Estimates for ideal, clean interfaces

According to ML-r2SCAN+rVV10, a film of MoO2(100) [P42/mnm] on CoPt(100) [P4/mmm] has a work of separation of 1.99 J m-2. At the ML-r2SCAN+rVV10 level, I4/mmm In(001) on I4/mcm Ta2B(101) shows a work of separation of 2.8 J m-2. At the ML-r2SCAN+rVV10 level, Pnma Ni2Si(101) on Fm-3m RbBr(100) (remark: this method failed a lab check: work of separation) shows a work of separation of 0.53 J m-2. At the ML-r2SCAN+rVV10 level, a film of Ga2O3(100) [C2/m] on ZnCl2(010) [Pna21] shows a work of separation of 0.62 J m-2. According to ML-r2SCAN+rVV10, a film of HfRu(110) [Pm-3m] on Pd3Sn(110) [Pm-3m] has a work of separation of 3.93 J m-2. According to ML-r2SCAN+rVV10, a film of Ag2F(10-10) [P-3m1] on Rh2P(110) [Fm-3m] has a work of separation of 1.73 J m-2. According to ML-r2SCAN+rVV10, a film of HoS(100) [Fm-3m] on BaNb7O9(001) [P4/mmm] has a work of separation of 1.46 J m-2. At the ML-r2SCAN+rVV10 level, a film of Pd3Sn(110) [Pm-3m] on NiS(02-21) [R3m] shows a work of separation of 2.22 J m-2. At the ML-r2SCAN+rVV10 level, a film of InBi(001) [P4/nmm] on Pt(100) [Fm-3m] shows a work of separation of 3.04 J m-2. According to ML-r2SCAN+rVV10, Pnnm CuSe2(001) on R-3m YOF(01-12) (remark: this method failed a lab check: work of separation) has a work of separation of 0.46 J m-2. According to ML-r2SCAN+rVV10, a film of AuSn(10-10) [P63/mmc] on V2AlC(10-10) [P63/mmc] has a work of separation of 1.87 J m-2. At the ML-r2SCAN+rVV10 level, a film of Mo2B(211) [I4/mcm] on LaZn(110) [Pm-3m] shows a work of separation of 3.13 J m-2. At the ML-r2SCAN+rVV10 level, a film of HfC(100) [Fm-3m] on InP(100) [F-43m] (remark: this method failed a lab check: work of separation) shows a work of separation of 1.86 J m-2. According to ML-r2SCAN+rVV10, a film of NdAlO3(0001) [R-3c] on GdVO4(110) [I41/amd] has a work of separation of 1.39 J m-2. According to ML-r2SCAN+rVV10, P6/mmm SrAg5(10-10) on I-42d ZnSiAs2(100) (remark: this method failed a lab check: work of separation) has a work of separation of 1.22 J m-2. At the ML-r2SCAN+rVV10 level, P63/mmc Sr(0001) on I41/a CaWO4(001) (remark: this method failed a lab check: work of separation) shows a work of separation of 0.9 J m-2.